Output of a DFT surrogate for known or invented materials (not calculations)

Crystal  Space group  Theory  Result
Al6Ru5  C2/m  ML-r2SCAN meta-GGA  elastic constant (C12) 128 GPa
I4/mmm ZrAl3(001) on Pnma Ni2Ge(100)  -  ML-r2SCAN+rVV10  shortest distance across 2.31 Å